Rough figures, taken from calculations and perturbed at random.

Density functional theory with approximate r2SCAN puts the migration barrier (along [0 1 0]) for migration of the iron interstitial in orthorhombic YF$_3$ (Pnma, orthorhombic, neutral, unpaired electrons: 2) (remark: The lowest form's or the saddle's largest moves, in the smaller cell and then in HSE06, add up to over 0.8 Å, so HSE06's value is less sure) at 0.1 eV.
Entry for vacancy-assisted diffusion of substitutional lanthanum on gallium sites in zinc blende GaP (F-43m, cubic, -3 charge state) (remark: The r2SCAN search in 216 sites also met a path whose top is at only about 2.2 eV): approximate HSE06 migration barrier (in all three dimensions) = about 2.71 eV.
Within the approximate HSE06 approximation, the migration barrier (along [1 0 1]) for migration of the tantalum interstitial in monoclinic ZrO$_2$ (P2$_1$/c, monoclinic, +5 charge state) (remark: The lowest form's or the saddle's largest moves, in the smaller cell and then in HSE06, add up to over 0.8 Å, so HSE06's value is less sure) takes the value about 1.7 eV.
What does approximate HSE06 give for the migration barrier (along [0 1 0]) of Zn migration by the interstitial mechanism in YF3 (Pnma, orthorhombic, charge +2)? about 1.2 eV.
If you need the migration barrier (in all three dimensions) for vacancy-assisted diffusion of substitutional nitrogen on sulfur sites in zinc blende ZnS (F-43m, cubic, -1 charge state) (remark: The lowest form's or the saddle's largest moves, in the smaller cell and then in HSE06, add up to over 0.8 Å, so HSE06's value is less sure), approximate r2SCAN gives about 3.60 eV.
Modelling Ni migration by the vacancy mechanism in Pt (Fm-3m, fcc, on Pt's site, paired with a vacancy of Pt) with approximate r2SCAN, one finds that the migration barrier (in all three dimensions) is 1.08 eV.
For a system consisting of Au migration by the vacancy mechanism in Pt (Fm-3m, fcc, on Pt's site, paired with a vacancy of Pt), the approximate r2SCAN migration barrier (in all three dimensions) is 1.5 eV.
Question: For migration of the chlorine interstitial in α-quartz GeO$_2$ (P3$_1$21, trigonal, -1 charge state), what is the migration barrier (along [0 0 1]) in approximate HSE06? Answer: about 0.1 eV.
Here the migration barrier (in all three dimensions) for Cu migration by the vacancy mechanism in ZnSe (F-43m, zinc-blende, on Zn's site, paired with a vacancy of Zn, charge -3) (remark: The guest and the vacancy have formal charges of one sign, so they may repel, and be kept together only by the definition) is given by approximate HSE06 as about 1.7 eV.
Within the approximate HSE06 approximation, the migration barrier (in all three dimensions) for migration of the argon interstitial in diamond-cubic Si (Fd-3m, cubic, neutral) takes the value 1.68 eV.
For migration of the arsenic interstitial in orthorhombic YF$_3$ (Pnma, orthorhombic, -1 charge state), the migration barrier (in all three dimensions) expected from approximate HSE06 is about 0.84 eV.
Using approximate HSE06, we find that the migration barrier (within the (0 0 1) plane) for migration of the antimony interstitial in 4H-SiC (P6$_3$mc, hexagonal, +3 charge state) is about 4.16 eV.
For migration of the fluorine interstitial in wurtzite BeO (P6$_3$mc, hexagonal, +1 charge state) (remark: At the highest saddle the closed shell isn't the lowest electronic state), the migration barrier (in all three dimensions) at the approximate HSE06 level of theory is about 2.90 eV.
Result for vacancy-assisted diffusion of substitutional fluorine on oxygen sites in rutile SnO$_2$ (P4$_2$/mnm, tetragonal, +3 charge state) (remark: The guest and the vacancy have formal charges of one sign, so they may repel, and be kept together only by the definition), approximate r2SCAN level, migration barrier (in all three dimensions): about 0.9 eV.
[approximate r2SCAN] The migration barrier (in all three dimensions) for migration of the zirconium interstitial in tetragonal SrTiO$_3$ (I4/mcm, tetragonal, +4 charge state) is 2.80 eV.
With exchange and correlation described by approximate r2SCAN, the migration barrier (in all three dimensions) for migration of the sodium interstitial in tetragonal SrTiO$_3$ (I4/mcm, tetragonal, +1 charge state) is 0.6 eV.
